Estimates from a network trained on simulations (not simulated directly).

ML-r2SCAN+rVV10 gives C$_{11}$H$_{11}$N$_3$O (P$\bar{1}$) an electron band mass of 5.8 m_0.

ML-r2SCAN+rVV10 predicts that a dilute solid solution of molybdenum in bismuth (R$\bar{3}$m) has an impurity solution energy relative to its pure element of 3.15 eV.

ML-r2SCAN+rVV10 gives a Cs$_2$NbI$_4$Cl$_2$(001) slab (I4/mmm) a surface energy σ of 0.15 J/m².

ML-r2SCAN+rVV10 gives the tetragonal TiAlN$_2$(001) [rock salt (100)]/cubic RhSi(110) interface (remark: this method failed a lab check) a W$_{sep}$ of 2.45 J/m².

ML-r2SCAN with HSE06's shift gives amorphous Sn$_{27.9}$Al$_{6.5}$O$_{65.6}$ (remark: a learned potential made the glass; this method failed a lab check) a predicted optical band gap (Tauc) of 2.45 eV.

ML-r2SCAN+U gives SrBi$_3$Fe$_4$O$_{12}$ (Im$\bar{3}$) a predicted energy gap of 0.00 eV.

ML-r2SCAN+rVV10 gives Au$_2$HfS$_3$ (P$\bar{3}$m1) a ΔH$_f$ of -0.80 eV/atom.

ML-r²SCAN gives a Lu$_3$GaO$_6$(21$\bar{3}$4) slab (R$\bar{3}$) (from the bulk band edges) a valence band maximum below the vacuum level of 5.68 eV.

ML-r²SCAN predicts that a neutral Hf vacancy in Hf$_3$V$_2$Ga$_{12}$Ir$_4$ (Cm) (Hf-rich limit) has an energy of formation of 2.47 eV.

ML-RPBE gives a NiCo$_3$Pd$_4$(01$\bar{1}$2) slab (R3) an adsorption energy of atomic hydrogen at the GGA-RPBE level of -0.31 eV.

ML-r²SCAN predicts that CoZr/amorphous HfO$_2$ (remark: a learned potential made the glass) has an unrelaxed W$_{ad}$ of 3.34 J/m².

ML-r²SCAN gives Ca2GeO4 (P21/c) a static dielectric constant κ of 11.9.

ML-r²SCAN predicts that ScPdZn2 (Cmcm) has a compression modulus of 108 GPa.

ML-HSE predicts that N incorporated on the Sb sublattice in La$_3$SbO$_3$ (C2/m) (remark: further charges may be stable) has a (+1/0) donor level above the valence band of 0.07 eV.

ML-r2SCAN+rVV10 predicts that the Pt(001)/Si-ended RuSi(111) interface (remark: this method failed a lab check) has a W$_{sep}$ of 4.18 J/m².

ML-r2SCAN with HSE06 band edges predicts that the In$_2$AsP(001)–Pd$_3$B interface (remark: this method failed a lab check) has an electron Schottky barrier of 0.05 eV.

ML-r2SCAN+D3 gives amorphous SiTeSeS (atomic ratio Si:Te:Se:S = 9:6:79:6) (remark: a learned potential made the glass) a formation energy per atom (ΔE$_f$) of -0.05 eV/atom.

ML-GGA-PBEsol predicts that a LaCo$_2$Ga$_3$(011) slab (Cmcm) has a work function of 3.69 eV.

ML-HSE gives amorphous Al$_{19.8}$Sc$_{13.6}$Si$_{5.4}$O$_{61.1}$ (remark: a learned potential made the glass) a predicted E$_g$ (with band tails) of 5.42 eV.

ML-r2SCAN+rVV10 gives C$_{21}$H$_{16}$ClNMo (P$\bar{1}$) a m$_h$* of 18.4 m_0.

ML-r²SCAN gives a CeNiAl(10$\bar{1}$0) slab (P$\bar{6}$2m) a surface energy σ of 1.41 J/m².

ML-r2SCAN+rVV10 gives the Sn(100)/Mo$_2$C(110) interface (remark: this method failed a lab check) a W$_{sep}$ of 2.80 J/m².

ML-r²SCAN gives CaCoNiGe$_2$ (I$\bar{4}$m2) a shear modulus of 57 GPa.

ML-r²SCAN gives BaPbOS (Pnma) a m$_h$* of 1.37 m_0.